Neural-network predictions for known or invented materials (not simulated directly):

At the ML-RPBE level, the (116) face of Ni19Pt5 intermetallic [#123] shows a ΔE_H (RPBE) of -0.45 eV.